Surrogate-model predictions for materials that may not exist (not calculations):

Within ML-DFT-HSE06, K2PuCl6 (P-1) is found to have an electronic contribution to the dielectric constant of 2.83.
AgFeP2O7 (P21/c) was studied in ML-r2SCAN+U and HSE06, where its electronic contribution to the dielectric constant equals 3.29.
Tl₂Cu₂TiTe₄ (I4̄2m) was studied in ML-DFT-HSE06, where its electronic contribution to the dielectric constant equals 10.8.
In₂MoO₅ (P2₁/c) was studied in ML-r2SCAN+U and HSE06, where its electronic contribution to the dielectric constant equals 5.83.
Within ML-DFT-HSE06, Ba₃LaP₃O₁₂ (Ibca) is found to have an electronic contribution to the dielectric constant of 2.87.
Within ML-DFT-HSE06, LiZrRhGe (F4̄3m) is found to have an electronic contribution to the dielectric constant of 15.5.
Within ML-r2SCAN and r2SCAN+rVV10, Zn8Sn2Se3S9 (P-1) is found to have an electronic contribution to the dielectric constant of 6.05.
B2TeF6 (C2) was studied in ML-DFT-r2SCAN, where its high-frequency dielectric constant ε_∞ (r2SCAN) equals 2.95.
Within ML-r2SCAN and r2SCAN+rVV10, Zn2TeSe5S2 (P-4m2) is found to have an electronic contribution to the dielectric constant of 9.9.
K₃Li₃Nd₄O₉ (Cm) was studied in ML-DFT-HSE06, where its electronic contribution to the dielectric constant equals 3.40.
Ba3Sr2Sc2IrO11 (P21/c) was studied in ML-PBE0, where its electronic contribution to the dielectric constant equals 4.74.
Ba(NO₂)₂·H₂O (P6₅) was studied in ML-r2SCANh, where its electronic contribution to the dielectric constant equals 2.46.
Within ML-DFT-r2SCAN, Sr₃Sm(BiS₃)₃ (R3̄) is found to have an electronic contribution to the dielectric constant of 7.11.
Li₂PO₂N (Amm2) was studied in ML-DFT-HSE06, where its electronic contribution to the dielectric constant equals 2.74.
Within ML-DFT-HSE06, ZnBeTe₂ (I4̄2d) is found to have an electronic contribution to the dielectric constant of 7.12.
Within ML-DFT-r2SCAN, Cd₅Hg₂GeSe₅S₃ (Imm2) is found to have an electronic contribution to the dielectric constant of 7.94.
LiSrCe₂(CO₃)₄F (P6₃/mmc) was studied in ML-DFT-HSE06, where its electronic contribution to the dielectric constant equals 2.87.
Within ML-DFT-HSE06, SnMoF₇ (P2₁/m) is found to have an electronic contribution to the dielectric constant of 2.48.
Ge₃WN₆ (R3̄m) was studied in ML-DFT-HSE06, where its electronic contribution to the dielectric constant equals 7.21.
K2SO3 (P21/c) was studied in ML-HSE06, on the structure from r2SCAN+rVV10, where its ion-clamped dielectric constant from the HSE06 hybrid functional equals 2.36.
Within ML-HSE06+D3, KGeBS₄ (P2₁) is found to have an electronic contribution to the dielectric constant of 4.17.
Within ML-r2SCAN and r2SCAN+rVV10, CaV₄Ga₃PS₁₁ (R3m) is found to have an electronic contribution to the dielectric constant of 8.9.
Cs₂RbErO₃ (C2/m) was studied in ML-DFT-HSE06, where its electronic contribution to the dielectric constant equals 3.04.
Within ML-DFT-r2SCAN, Ba₄Te₃Se (P4̄m2) is found to have a high-frequency dielectric constant ε_∞ (r2SCAN) of 5.07.